Crystal, Symmetry, Case, Method, ΔE_H (RPBE) [eV]
Zn2Pt3Mn, "P4/mmm, tetragonal", (201)-oriented surface, ML-RPBE, -0.36